# Surrogate-model predictions for real and hypothetical materials

According to ML-r2SCAN+SOC, Mg2TeSe in Cm has a spin-splitting coefficient α_VB of 0.0992 eV Å.
At the ML-r2SCAN level, La₆MnSb₂ in Pc shows a second-order elastic constant C33 of 66 GPa.
At the ML-r2SCAN level, Ca₁₆Ba₈O₂₃ in P-1 shows a longitudinal sound velocity v_L of 5.99 km s⁻¹.
At the ML-r2SCAN+rVV10 level, Ba₃SnTe₄ in Cmcm shows an estimated direct gap E_g^dir of 1.53 eV.